Properties predicted by machine learning for possibly hypothetical materials (not simulated directly):

## Sn3In3Au4 [P3m1, no. 156]
ML-DFT-r2SCAN results
plasma frequency ωp: 5.57 eV

## RuTa2O4 [P-1, no. 2]
ML-r2SCAN+rVV10 results
plasma frequency ωp: 2.10 eV

## AgMg(110)/platinum silicide (011)
ML-r2SCAN+rVV10 results
remark: this method failed a lab check
work of separation (WoS): 2.16 J m-2

## iron-hafnium-silicon metallic glass (78 at.% Fe, 11 at.% Hf and 11 at.% Si)
ML-DFT-r2SCAN results
remark: a learned potential made the glass
formation energy per atom: -0.03 eV atom⁻¹

## amorphous tungsten-boron-nitrogen (78 at.% W, 9 at.% B and 13 at.% N)
ML-DFT-r2SCAN results
remark: a learned potential made the glass; the modulus is about 15% above a fully relaxed glass's
E: 244 GPa

## C10H16N2S2 [C2/c, no. 15]
ML-HSE06, on the structure from r2SCAN results
ion-clamped dielectric constant from the HSE06 hybrid functional: 2.86

## PdCa3Sb3 [C2/m, no. 12]
ML-DFT-HSE06 results
estimated band gap: 0.00 eV

## tantalum diselenide–single-layer tin monoxide interface
ML-r2SCAN+rVV10 results
unrelaxed work of adhesion: 0.25 J m-2

## ZnS0.625Te0.375/In0.3125Al0.6875P on Ge(110)
ML-HSE06 + SOC results
remark: this method failed a lab check
Ec(second layer) - Ec(first layer): -0.02 eV

## Cd8V6Mn12Sr2O37 [I4/mmm, no. 139], neutral vacant oxygen site, O-rich
ML-r2SCAN+U results
ΔEf: 3.63 eV

## Ba2OSe [I-42d, no. 122], interstitial oxygen (O_i) diffusion, path: the easiest
ML-r2SCAN on a learned potential's paths results
migration energy barrier: 0.68 eV

## P4/mbm Mo3B2(201) on a Pnma germanium selenide (100) substrate
ML-r2SCAN+rVV10 with HSE06 band edges results
remark: this method failed a lab check
electron injection barrier: 0.43 eV

## Sn11H11BrN2O2Cr [P-1, no. 2]
ML-r2SCAN+rVV10 results
electron band mass: 1.11 m₀

## Sr2ScTl2GaSe5S [Cmc21], at 300 K
ML-DFT-r2SCAN results
κL (isotopically pure): 0.60 W/(m K)

## KNb0.75Sb0.25O3/lanthanum scandate heterojunction, pseudomorphic on SrTiO3(001)
an ML model of a dielectric-dependent hybrid + SOC results
remark: this method failed a lab check
Ev(first layer) - Ev(second layer): -0.40 eV

## MoCr2NdF6 [R3, no. 146]
ML-r2SCAN+U results
electron band mass: 2.53 m₀

## Ir(111) on Ga2O3(100) (β-gallia structure)
ML-r2SCAN+rVV10 with HSE06 band edges results
electron injection barrier: 0.96 eV

## MnSb4Se7 [Cm, no. 8]
ML-r2SCAN+rVV10, quasi-harmonic to first order results
r²SCAN orientation-averaged coefficient of linear thermal expansion at room temperature: 15.5 ×10⁻⁶ K⁻¹

## Pt2MnGe2 [P4/n]
ML-DFT-r2SCAN results
rigidity modulus: 35.3 GPa

## a-B30.5Si5.5Ba3.6O60.4
ML-r2SCAN+rVV10 results
remark: a learned potential made the glass
formation energy per atom: -2.69 eV atom⁻¹

## TiSr28B7N27 [P2_1, no. 4], for T = 300 K
ML-DFT-r2SCAN results
κL (isotopically pure): 1.24 W/(m K)

## Cu3Ni12V [P4/mmm, no. 123]
ML-DFT-r2SCAN results
compression modulus: 212 GPa

## Pm-3m TiRe(100)/P4_2/mnm manganese dioxide (100) interface
ML-r2SCAN+rVV10 results
remark: this method failed a lab check
work of interfacial separation: 4.96 J m-2

## amorphous Bi32S47Te21
ML-r2SCAN+rVV10 results
remark: a learned potential made the glass
formation energy per atom: -0.19 eV atom⁻¹

## amorphous Sb27As8Te26P39
ML-r2SCAN with HSE06's shift results
remark: a learned potential made the glass; this method failed a lab check
estimated Tauc-plot optical bandgap: 0.51 eV

## Ga2Zn2O5 [C222_1, no. 20], aluminum substituting for zinc, defect formation energy minimized over growth conditions
ML-r2SCAN with HSE06 band edges results
remark: further charges may be stable
formation energy ΔEf with the Fermi level at the center of the bandgap: -0.97 eV

## ScSe2 [C2/m, no. 12], tellurium substituting for selenium
ML-DFT-HSE06 results
remark: further charges may be stable
(+/0) CTL above the VBM: 0.05 eV

## Ti4WC4 [I4/m], (001) surface
ML-RPBE results
Ead of S using RPBE: -2.76 eV

## amorphous Ti72Zr28 oxide
ML-r2SCAN+rVV10 results
remark: a learned potential made the glass
density: 4.42 g/cm3

## WLa3O6 [R-3, no. 148], (21-31) surface
ML-r2SCAN+U results
E_vac − E_VBM: 3.02 eV

## FeBi5NbCr2 [C2/m, no. 12], neutral vacant niobium site, Nb-rich
ML-DFT-r2SCAN results
ΔEf: 1.30 eV

## Na on GaN(000-1)
ML-DFT-r2SCAN results
specific interfacial energy: 1.44 J m-2